# Output of a DFT surrogate for real and hypothetical materials

ML-r2SCAN+rVV10 run on amorphous Nb73Ta21Ge6 oxide (remark: a learned potential made the glass) finished: Young's modulus = 69 GPa